Rough figures, taken from calculations and perturbed at random.

The approximate HSE06 prediction for the pair binding energy (neutral pair from neutral constituents, > 0 is attractive) of Ga on In's site next to interstitial H in bixbyite In2O3 (Ia-3) is about 0.01 eV.
Within approximate HSE06, the pair binding energy (neutral pair from neutral constituents, > 0 is attractive) for the complex formed by substitutional Ge and a Fe interstitial (Ge<sub>Si</sub>–Fe<sub>i</sub>) in silicon (Si) comes to -0.01 eV.
Question: For the complex formed by a Nb substitutional on Hf and interstitial O (Nb<sub>Hf</sub>–O<sub>i</sub>) in baddeleyite-type hafnia, what is the pair binding energy (neutral pair from neutral constituents, > 0 is attractive) in approximate HSE06? Answer: about 1.0 eV.
When the complex formed by a N substitutional on O and an Y substitutional on Zr (N<sub>O</sub>–Y<sub>Zr</sub>) in monoclinic zirconium dioxide is treated with approximate HSE06, the pair binding energy (neutral pair from neutral constituents, > 0 is attractive) is about 2.12 eV.
Here the pair binding energy (neutral pair from neutral constituents, > 0 is attractive) for the complex formed by an Al substitutional on Zr and an Al substitutional on Zr (Al<sub>Zr</sub>–Al<sub>Zr</sub>) in monoclinic zirconium dioxide is given by approximate HSE06 as 1.67 eV.
System: the complex formed by a C substitutional on S and a H interstitial (C<sub>S</sub>–H<sub>i</sub>) in 2H-molybdenum disulphide; functional: approximate HSE06; pair binding energy (neutral pair from neutral constituents, > 0 is attractive): about 3.29 eV.
Density functional theory with approximate HSE06 puts the pair binding energy (neutral pair from neutral constituents, > 0 is attractive) for the complex formed by a Hf substitutional on Al and interstitial N (Hf<sub>Al</sub>–N<sub>i</sub>) in aluminum nitride (AlN) at 4.14 eV.
If approximate HSE06 is used for the complex formed by a S substitutional on O and a F interstitial (S<sub>O</sub>–F<sub>i</sub>) in alpha-quartz silicon dioxide (#154) (remark: F_i can rearrange into a lower defect), the resulting pair binding energy (neutral pair from neutral constituents, > 0 is attractive) is 2.32 eV.
